Surrogate-model predictions

According to ML-r2SCAN+rVV10, trigonal PtSe₂(0001) grown on cubic Rb₂O(111) (remark: this method failed a lab check: work of separation) has an interfacial work of separation of 0.5 J/m².

According to ML-r2SCAN+rVV10, hexagonal ScB₂(101̄1) grown on cubic Cu(100) has an interfacial work of separation of 3.1 J/m².

According to ML-r2SCAN+rVV10, cubic V₃Ge(100) grown on cubic Ge(111) (remark: this method failed a lab check: work of separation) has an interfacial work of separation of 2.9 J/m².

According to ML-r2SCAN+rVV10, I4/mmm Sr4As2O(001) on Fddd InOF(011) has an interfacial work of separation of 1.6 J/m².

At the ML-r2SCAN+rVV10 level, hexagonal YB₂(112̄0) grown on cubic ZrOS(110) (remark: this method failed a lab check: work of separation) shows an interfacial work of separation of 2.4 J/m².

At the ML-r2SCAN+rVV10 level, monoclinic BaBiO₃(101̄) grown on tetragonal FeGa₃(101) shows an interfacial work of separation of 2.4 J/m².

At the ML-r2SCAN+rVV10 level, I4/mcm Zr2Si(001) on P63/mmc AuSn(10-11) shows an interfacial work of separation of 3.2 J/m².

According to ML-r2SCAN+rVV10, cubic CoSi(100) grown on rhombohedral BaSnF₆(112̄0) (remark: this method failed a lab check: work of separation) has an interfacial work of separation of 0.4 J/m².

At the ML-r2SCAN+rVV10 level, Fm-3m ScSb(100) on F-43m LiAlSi(100) (remark: this method failed a lab check: work of separation) shows an interfacial work of separation of 1.6 J/m².

According to ML-r2SCAN+rVV10, hexagonal Ta₃AlC₂(0001) grown on orthorhombic IrGe(101) has an interfacial work of separation of 4.7 J/m².

At the ML-r2SCAN+rVV10 level, P6/mmm LaGa2(0001) on Fm-3m Rh2P(110) shows an interfacial work of separation of 2.9 J/m².

According to ML-r2SCAN+rVV10, P63/mmc CrSb(0001) on C2/m Pt3Si(110) has an interfacial work of separation of 3 J/m².

According to ML-r2SCAN+rVV10, hexagonal Hf₅Ge₃(101̄1) grown on orthorhombic GeSe(100) (remark: this method failed a lab check: work of separation) has an interfacial work of separation of 2.2 J/m².

At the ML-r2SCAN+rVV10 level, rhombohedral CuAlO₂(011̄2) grown on cubic BeTe(110) shows an interfacial work of separation of 0.5 J/m².

At the ML-r2SCAN+rVV10 level, Cmcm YSi(001) on P-6m2 LiPd(0001) shows an interfacial work of separation of 2.9 J/m².

According to ML-r2SCAN+rVV10, hexagonal Be(0001) grown on hexagonal Ru₇B₃(101̄0) has an interfacial work of separation of 4.7 J/m².

According to ML-r2SCAN+rVV10, rhombohedral PdCoO₂(0001) grown on orthorhombic Cu₂GeTe₃(121) has an interfacial work of separation of 3 J/m².

At the ML-r2SCAN+rVV10 level, cubic TiTc(100) grown on SnSe(100) [Pnma] (remark: this method failed a lab check: work of separation) shows an interfacial work of separation of 2.5 J/m².

According to ML-r2SCAN+rVV10, trigonal SrMg₂As₂(0001) grown on rhombohedral NiTiO₃(0001) has an interfacial work of separation of 1.7 J/m².

According to ML-r2SCAN+rVV10, hexagonal InGaO₃(112̄0) grown on cubic NbFeSb(100) has an interfacial work of separation of 2.4 J/m².

At the ML-r2SCAN+rVV10 level, cubic ZrN(100) grown on cubic TaC(100) shows an interfacial work of separation of 3.5 J/m².

According to ML-r2SCAN+rVV10, orthorhombic V₃B₄(001) grown on cubic InSb(110) (remark: this method failed a lab check: work of separation) has an interfacial work of separation of 2.3 J/m².

According to ML-r2SCAN+rVV10, cubic ThN(111) grown on cubic HfMo₂(111) has an interfacial work of separation of 3.7 J/m².

According to ML-r2SCAN+rVV10, cubic SmRh(110) grown on cubic LaMg₂(110) has an interfacial work of separation of 2.3 J/m².

At the ML-r2SCAN+rVV10 level, cubic NdHg(110) grown on tetragonal Ba₄As₂O(001) (remark: this method failed a lab check: work of separation) shows an interfacial work of separation of 0.9 J/m².

According to ML-r2SCAN+rVV10, Tl(0001) on Ni2B(112) (CuAl2 structure) (remark: this method has passed no lab check, and failed one on pairs that react) has an interfacial work of separation of 2 J/m².

According to ML-r2SCAN+rVV10, cubic CoGa(110) grown on trigonal AgScSe₂(101̄0) (remark: this method failed a lab check: work of separation) has an interfacial work of separation of 1.3 J/m².

According to ML-r2SCAN+rVV10, rhombohedral MgCN₂(011̄2) grown on tetragonal ZrO₂(001) has an interfacial work of separation of 1 J/m².

According to ML-r2SCAN+rVV10, orthorhombic BaPd(010) grown on orthorhombic YSi(111) has an interfacial work of separation of 1 J/m².

At the ML-r2SCAN+rVV10 level, Pbcn W2C(010) on P2/c ScTaO4(010) (remark: this method failed a lab check: work of separation) shows an interfacial work of separation of 2.8 J/m².

At the ML-r2SCAN+rVV10 level, hexagonal NbB₂(0001) grown on SnSe(100) [Pnma] (remark: this method failed a lab check: work of separation) shows an interfacial work of separation of 2.4 J/m².

According to ML-r2SCAN+rVV10, I4/mmm In(101) on P63/mmc SrIn2P2(0001) (remark: this method failed a lab check: work of separation) has an interfacial work of separation of 1.4 J/m².